Rough figures, taken from calculations and perturbed at random.

Our approximate r2SCAN (VASP, on a learned potential's structure, cutoff ev: 450, mesh ang: 32) estimate of the average segregation energy per defect for the Cu Σ13(320) GB with interstitial S at site 1 and substitutional S at the large-volume site is -1.36 eV.
Here the average segregation energy per defect for the Cu Σ11(113) grain boundary with C at interstitial site 1, C substituted at the loose site and a vacancy at the tight site in a 3-fold supercell is given by approximate r2SCAN (Ansatz, relaxing) as -0.9 eV.
The entry for a Σ13(510) grain boundary in Mo with O in hole 1 records the approximate DFT-r2SCAN average segregation energy per defect as about -2.23 eV.
Checked the approximate r2SCAN (Ansatz, relaxing) average segregation energy per defect for a Σ5 twist (100) grain boundary in Cu with C in hole 1 and S for its tight atom and got about -0.9 eV.
Approximate DFT-r2SCAN puts the average segregation energy per defect for the S-decorated Ru (11-23) grain boundary (interstitial site 2 + tight substitutional site) at -1.55 eV.
If you need the average segregation energy per defect for a Σ17(223) grain boundary in Cu with substitutional S at the loose site, approximate LDA (VASP, on a learned potential's structure) gives -0.5 eV.
The predicted average segregation energy per defect for a Σ17(530) grain boundary in W with F at interstitial site 1, S at interstitial site 3 and a vacancy at the tight site, using approximate DFT-r2SCAN, is about -3.65 eV.
Within approximate DFT-r2SCAN, the average segregation energy per defect for the Σ5(310) symmetric tilt grain boundary in Mo with S on the large-volume substitutional site comes to -2.49 eV.
Going by approximate DFT-r2SCAN, the average segregation energy per defect for the Ir Σ5(100) twist GB with Cl substituting for Ir at the loose site should be -1.7 eV.
The value we adopt for the approximate DFT-r2SCAN average segregation energy per defect of the Σ7(123) iridium bicrystal interface with silicon incorporated interstitially at site 1 is about -1.45 eV.
The approximate DFT-r2SCAN functional places the average segregation energy per defect for W Σ3(111) with C_i at GB site 1 at -3.04 eV.
In the case of a Σ13(320) grain boundary in Rh with N for its tight atom, the average segregation energy per defect from approximate LDA (VASP, on a learned potential's structure) is 0.9 eV.
The approximate DFT-r2SCAN number for the average segregation energy per defect of a Σ = 9 (114) grain boundary in W with solute B in interstitial void 1 is -4.41 eV.
Q: What is the approximate LDA (VASP, on a learned potential's structure, grain ang: 12, mesh ang: 21) average segregation energy per defect for a Σ17(223) boundary in iridium decorated with H in interstitial void 2, C in interstitial void 3, N in place of the loosely packed atom and P in place of the tightly packed atom? A: -1.14 eV.
Here the average segregation energy per defect for a Σ11(332) grain boundary in Mo with S in hole 2 is given by approximate r2SCAN (Ansatz, on a learned potential's structure, mesh ang: 32) as -2.09 eV.
